Estimates for ideal, clean interfaces

Crystal & Functional & Remark & Interfacial work of separation [J/m²] \\
\hline
Ca(001) on PbWO4(001) (scheelite structure) & estimated r2SCAN+rVV10 & this method failed a lab check: a work of adhesion's change between two substrates & 1.47 \\
P(010) [Cmce] with a TaB(010) [Cmcm] overlayer & estimated r2SCAN+rVV10 & this method failed a lab check: work of separation & 2.76 \\
Pm-3m HfRu(100) on P-3m1 SnS2(0001) & estimated r2SCAN+rVV10 & this method failed a lab check: work of separation & 4.04 \\
Rb2PtS2(001) [Immm] with a Cu(110) [Fm-3m] overlayer & estimated r2SCAN+rVV10 & this method failed a lab check: work of separation & 0.53 \\